A fitted model's guesses for materials that may not exist (not calculations).

We ran ML-r2SCAN+rVV10 on orthorhombic Ag2BaSnS4 (001)/cubic indium oxide (100) (remark: this method failed a lab check) and found that its interfacial work of separation is 1.3 J/m2.
We ran ML-DFT-r2SCAN on Fe–Zr–B glass (66 at.% Fe, 19 at.% Zr and 15 at.% B) (remark: a learned potential made the glass) and found that its formation energy is 0.0 eV per atom.
When tetragonal barium triselenide (100)/hexagonal PtSn (10-10), fit 2 is calculated with ML-r2SCAN+rVV10 (remark: this method failed a lab check), the interfacial work of separation is 0.9 J/m2.
When B4CuGa (space group I422) is calculated with ML-DFT-r2SCAN, the formation energy per atom is 0.1 eV per atom.
When LiLu2AgMg8S12 (space group P2/m) is calculated with ML-r2SCANh, the formation energy per atom is -1.7 eV per atom.
When Ta–Al–S glass (31 at.% Ta, 29 at.% Al and 40 at.% S) is calculated with ML-r2SCAN+rVV10 (remark: a learned potential made the glass), the formation energy is -0.8 eV per atom.
We ran ML-DFT-HSE06 on a neutral vacant oxygen site in Li4SbNb3O12 (space group R3) (O-rich growth conditions) and found that its defect formation enthalpy ΔHf is 3.6 eV.
We ran ML-r2SCAN+rVV10 with HSE06 band edges on cubic lithium bromide (100)/trigonal lanthanum oxysulfide (01-11) and found that its valence-band offset (LiBr minus La2O2S) is -0.7 eV.
We ran ML-DFT-r2SCAN on the (111) surface of Ti15Zn2Ga3Sn4 (space group C2/c) and found that its WF is 3.9 eV.
We ran ML-DFT-r2SCAN on W8ReAl2Si6 (space group F-43m) and found that its modulus of elasticity in shear is 121 GPa.
When In2FeCrO6 (space group R3) is calculated with ML-r2SCAN+U, the effective mass of electrons is 7 m0.
When CuInSnSe4 (space group P4322) is calculated with ML-r2SCAN+rVV10, the modulus of elasticity in shear is 27 GPa.
When lithium on the cadmium site in Mg5CdO6 (space group C2/m) is calculated with ML-DD-RSH-CAM (remark: further charges may be stable), the (0/-) acceptor level above the valence band is 1.3 eV.
We ran ML-DFT-r2SCAN on CsBi2Zr2N5 (space group P63/mmc) and found that its modulus of elasticity in shear is 34 GPa.
We ran ML-r2SCAN+rVV10 on Si0.7P0.14B0.11Sr0.05Ox glass (remark: a learned potential made the glass) and found that its formation energy is -2.8 eV per atom.
We ran ML-r2SCAN+rVV10 on PbIrBr6 (space group P4/mmm) and found that its estimated bandgap is 0.0 eV.
When Y6RuAg5 (space group Cmmm) is calculated with ML-DFT-r2SCAN, the intraband plasma frequency is 4.0 eV.
We ran ML-DFT-HSE06 on interstitial strontium in Sr4Ta2O9 (space group Cc) (remark: further charges may be stable) and found that its (+/0) donor level above the valence band is 4.9 eV.
When Ra2YbTaO6 (space group Fm-3m) is calculated with ML-DFT-r2SCAN, the effective mass of electrons is 17 m0.
We ran ML-DFT-r2SCAN on MoHgZrN3(01-12) surface (space group P3m1) and found that its specific surface energy is 1.2 J/m2.
We ran ML-r2SCAN+rVV10 on ML hafnium disulfide/Ta2Se and found that its energy per unit area to separate the interface into unrelaxed slabs is 0.4 J/m2.
When Ba3Ca3AlGe4 (space group P-1) is calculated with ML-DFT-r2SCAN, the effective mass of electrons is 0.8 m0.
We ran ML-DFT-r2SCAN on TaNbV2O10 (space group R3) and found that its modulus of elasticity in shear is 36 GPa.
When aluminum on the oxygen site in Sr2ZnO3 (space group Pnma) is calculated with ML-DFT-HSE06 (remark: further charges may be stable), the (+/0) donor level above the valence band is 2.8 eV.